Estimates from a network trained on simulations (not first-principles results):

| Compound | Theory | Interface energy [J/m²] |
|---|---|---|
| ZrIr3/CdTe(001) interface | ML-r2SCAN | 0.92 |
| Ga/H-terminated diamond(110) interface | ML-r2SCAN | -0.24 |
| HfGe2/3C-SiC(110) interface | ML-r2SCAN | 1.99 |
| ZrC on AlGaSb2(001) | ML-r2SCAN | 0.78 |